Estimates, from a fitted model

For each compound: ML-estimated Debye temperature θ_D [K]; ML-estimated volume per atom [Å³]
Zn2GeS4 317 21
S2Sb (P-3m1) 220 24
FeSiPt 295 13.3
LaPdCl 208 25
VCoGe (Pnma) 464 13.0
CuNiPd2 315 13.1
LuV5.4Sn6Mo0.6 378 18.4
Li0.88Sb3O0.32Br3.68 152 30
Ni6Mo6Si 476 12.8
Mn4YSn8 267 21
SrTiMn2O5 475 12.1
CrSeCl 251 21
La0.04Sr1.96Si (Pnma) 244 33
BaSnP 219 31
ErP2BO8 521 11.5
Ge6Be3Fe2O18 528 11.8
YTiFe 285 19.4
TaNi2N 340 10.9
EuHO 309 14.3
Ba3ZnPtO6 324 15.5
YGa0.75In2.25 207 23
Rb2Zn2O3 283 17.2
La2Ir3CoO10 (I4/mmm) 355 12.5
K3AsS3O5 263 19.1